Approximate values: calculated results with some random noise added.

Next is migration of the Ge_Si–V_Si pair in fluorite-type nickel disilicide (#225), where approximate r2SCAN puts the highest TS energy among impurity hops at 0.77 eV.
With approximate HSE06, the highest TS energy among impurity hops for migration of the O_Ge–V_Ge pair in diamond-cubic germanium (#227, q = 0) (remark: At the lowest form or the saddle a carrier is only weakly bound, and spreads over much of the supercell) is about 0.99 eV.
The table lists the approximate HSE06 highest TS energy among impurity hops for migration of the F_O–V_O pair in bixbyite yttrium sesquioxide (#206, q = +3) (remark: The guest and the vacancy have formal charges of one sign, so they may repel, and be kept together only by the definition) as about 1.14 eV.
Based on approximate r2SCAN, the highest TS energy among impurity hops for migration of the C_O–V_O pair in bixbyite diindium trioxide (#206, q = 0) (remark: r2SCAN's barrier changed by -0.36 eV from the smaller supercell to the larger, so it may not be converged in the cell's size) is estimated at 2.80 eV.
For reference, the approximate r2SCAN highest TS energy among impurity hops for W migration by the vacancy mechanism in Ta (Im-3m, bcc, on Ta's site, paired with a vacancy of Ta) is about 1.55 eV.
Going by approximate r2SCAN, the highest TS energy among impurity hops for migration of the S_O–V_O pair in corundum aluminum(III) oxide (#167, q = 0) (remark: At the highest saddle the closed shell isn't the lowest electronic state) should be 5.11 eV.
